Machine-learning estimates for materials that may not exist (not simulated directly).

We ran ML-r²SCAN on tetragonal Al2Au2Sr [P4/nmm] and found that its 66 component of the elastic stiffness tensor in Voigt notation is 22.1 GPa. When monoclinic Hg4SnCaTe8 [C2/m] is calculated with ML-r²SCAN+rVV10, the 66 component of the elastic stiffness tensor in Voigt notation is 13.4 GPa. We ran ML-r²SCAN on monoclinic GaZn5Ti4 [C2/m] and found that its 66 component of the elastic stiffness tensor in Voigt notation is 79.1 GPa. We ran ML-r²SCAN on tetragonal Pt9Sc2Sb [P4/mmm] and found that its 66 component of the elastic stiffness tensor in Voigt notation is 97.3 GPa.